The (110) surface plane of triclinic CaFe<sub>2</sub>Se<sub>4</sub>O<sub>12</sub> in P1 was studied in ML-RPBE, where its adsorption energy of H by RPBE equals -0.41 eV. a film of Hf<sub>3</sub>Al on a-Al<sub>2</sub>O<sub>3</sub>, with 7 interfacial O atoms per nm² was studied in ML-r2SCAN meta-GGA (remark: a learned potential made the glass; this method failed a lab check), where its effective work function equals 3.53 eV.